Source of all values: a machine-learned model estimating the named method's output, not calculations or measurements. Some random noise has been added.

In this work, the relaxed work of separation (impurity left on the energetically preferred surface) for Ir(001) on NaF(001) (rock salt structure) with O at a dose of 8.5e14 cm^-2 trapped beneath the film (remark: this method failed a lab check: a work of adhesion's change between two substrates) at the surrogate r2SCAN+rVV10 level is 0.54 J/m2.
Within surrogate r2SCAN, the separation energy per unit area (after relaxation, impurity kept on the side that minimizes the energy) for the Pt(111)/spinel-type MgAl2O4(001) boundary decorated with H at a coverage of 1.42 ML (remark: not checked against measurements) comes to about 0.1 J/m².
[surrogate r2SCAN] The relaxed work of separation (cost per unit area of detaching the film, with the impurity on the more favourable face) for the Pb(001)-on-Al-ended Ti2AlN(0001) (211 MAX structure) interface carrying Mg impurities at 4.8e14 cm⁻² (remark: not checked against measurements) is 0.9 J/m2.
With exchange and correlation described by surrogate r2SCAN+rVV10, the work of adhesion (energy per area to part the interface into relaxed surfaces, leaving the impurity where the energy is lower) for the interface between NiAl(110) and rock salt-type ZrC(001) containing Zr at a dose of 7.5e14 cm^-2 (remark: this method has passed no lab check, and failed one on pairs that react) is about 3.0 J/m².
Property: relaxed work of separation (cost per unit area of detaching the film, with the impurity on the more favourable face); system: the Pt(001)/thortveitite-type Y2Si2O7(110) junction incorporating 7.6 atoms of C per square nanometre (remark: this method failed a lab check: a work of adhesion's change between two substrates); surrogate r2SCAN+rVV10 value: 1.00 J/m².
We report the surrogate r2SCAN+rVV10 relaxed adhesion energy (work per area to split the interface, minimized over which surface keeps the impurity) for Ag(001) deposited over H impurities at 4.6e14 cm⁻² on WO2(111) (tugarinovite structure) (remark: this method has passed no lab check, and failed one on pairs that react) as 0.84 J/m².
Result for Co(0001)/Sn-ended orthorhombic perovskite-type SrSnO3(010) with a sheet density of 1.0e15 P atoms per cm² between film and substrate (remark: not checked against measurements), surrogate r2SCAN level, relaxed work of separation (cost per unit area of detaching the film, with the impurity on the more favourable face): about 0.7 J/m².
The surrogate r2SCAN+rVV10 number for the impurity-modified work of separation of Sr(111) deposited over Ti at a coverage of 1.43 ML on W-ended WC(0001) (tungsten carbide structure) (remark: this method has passed no lab check, and failed one on pairs that react) is about 1.7 J/m2.
Checked the surrogate r2SCAN relaxed adhesion energy (work per area to split the interface, minimized over which surface keeps the impurity) for an interface holding 3.4e14 atoms/cm² of O between Au(001) and Ru-ended RuSi(111) (caesium chloride structure) (remark: not checked against measurements) and got 1.4 J/m².
In this work, the work of separation after relaxation for the Hf(0001)/anti-CdI2-type Ta2C(01-11) stack with C at 0.83 monolayer coverage between the layers (remark: this method has passed no lab check, and failed one on pairs that react) at the surrogate r2SCAN+rVV10 level is about 3.7 J/m2.
Next is W(110) deposited over O impurities at 1.4e15 cm⁻² on rock salt-type HfC(001) (remark: this method has passed no lab check, and failed one on pairs that react), where surrogate r2SCAN+rVV10 puts the interfacial work of separation (both surfaces relaxed, impurity retained by the one that binds it more strongly) at about 0.6 J/m².
With the surrogate r2SCAN+rVV10 functional, the relaxed interfacial work of separation for the Al3Sc(111)-on-NbB(010) (CrB structure) interface carrying an amount of B equivalent to 0.88 ML (remark: this method has passed no lab check, and failed one on pairs that react) works out to 4.2 J/m2.
The surrogate r2SCAN number for the relaxed separation energy per unit area of an overlayer of Tl(0001) on Si2N2O(110) (sinoite structure) with N at a coverage of 1.00 ML at the buried interface (remark: not checked against measurements) is 0.2 J/m².
Next is a layer of Au(001) on a substrate of rhenium diboride-type ReB2(10-10) with 9.3 atoms of N per square nanometre sandwiched between them (remark: not checked against measurements), where surrogate r2SCAN puts the relaxed separation work at about 0.76 J/m².
The predicted work of adhesion (energy per area to part the interface into relaxed surfaces, leaving the impurity where the energy is lower) for the In(101)/La-ended La2SiO5(010) (X1 oxyorthosilicate structure) junction incorporating 2.4 atoms/nm² of Si (remark: this method failed a lab check: a work of adhesion's change between two substrates), using surrogate r2SCAN+rVV10, is about 0.8 J/m².
